Neural-network predictions for known or invented materials:

[ML-DFT-r2SCAN] zirconium tantalum nitride (ZrTa3N6) (space group P1), (010) facet: surface energy = 1.47 J/m²
[ML-DFT-r2SCAN] CoRuTe4 (space group P21/c), (001) surface: surface energy = 0.67 J/m²
[ML-r²SCAN+rVV10] C7H5Br2NS (space group P21/c), (010) facet: surface energy = 0.13 J/m²
[ML-DFT-r2SCAN] cadmium titanium oxide (Cd2TiO4) (space group C2/m), (31-1) facet: surface energy = 0.72 J/m²
[ML-DFT-r2SCAN] LiCoSiO4 (space group P4122), (210) facet: surface energy = 1.91 J/m²
[ML-DFT-r2SCAN] Ag2Al2TeS3 (space group C2/c), (110) surface: surface energy = 0.39 J/m²
[ML-DFT-r2SCAN] titanium aluminum germanide (Ti12AlGe3) (space group R-3c), (10-10) facet: surface energy = 1.95 J/m²
[ML-DFT (LDA)] Zr5Ga3N (space group P63/mcm), (21-30) surface: surface energy = 2.11 J/m²